Estimates, from a fitted model

# ML-estimated band gap [electron volts]; ML-estimated bulk modulus [GPa]; ML-estimated thermal conductivity [W m⁻¹ K⁻¹]; ML-estimated dielectric constant; ML-estimated enthalpy of formation from the elements [eV atom⁻¹]
Y0.02In0.98P: 1.40, 67, 23.3, 12.8, -0.36
DyH0.2Se0.28O1.12: 3.17, 122, 2.72, 15.7, -3.34
La2Cu(TeSe)2: 0.77, 56, 1.30, 18.9, -1.55
tetragonal Eu4Cs4I5C2 (P-421c): 1.57, 17.0, 0.78, 8.5, -1.24
EuTiS3 (P31c): 0.66, 64, 0.99, 29.7, -1.89
Sm(FeS2)3: 0.44, 58, 2.69, 18.7, -1.00
NaInSe1.8S0.2: 2.54, 38.7, 0.94, 16.4, -0.97
Te0.85Se0.15O2: 3.49, 51, 1.34, 20.9, -1.07
KBiPd2O4: 1.25, 79, 2.91, 15.4, -1.08
tetragonal EuBiP2O8 (I41/amd): 2.93, 103, 3.28, 12.9, -2.66
Li2HgSnSe4: 1.50, 34.9, 1.36, 11.7, -0.74
K2Si2Se5: 2.90, 15.8, 1.01, 7.5, -0.98
La2BiCoO6: 1.31, 127, 1.62, 31.8, -2.54
CoP0.6Ta0.4S: 0.45, 138, 4.65, 22.3, -0.76
Cu1.71Co0.29O (Pn-3m): 2.31, 118, 3.75, 8.0, -0.67
Ba2YbReS6: 1.00, 60, 0.91, 18.2, -1.69